amorphous Nd2Zr2O7 on 4H-SiC by ML-r²SCAN with hybrid band edges (remark: a learned potential made the glass; this method failed a lab check; 4f levels left out) => electron injection barrier 0.2 eV
Co₇Ta(110) slab (space group Im-3m) by ML-r²SCAN => surface energy per unit area 2.6 J/m²
Rb₂CaSn₂Te₄Pd₂ (space group P-3) by ML-r²SCAN => εs 18
Mo₃IrLiO₈(11-20) slab (space group P6₃mc) by ML-r²SCAN+U => ionization potential 5.4 eV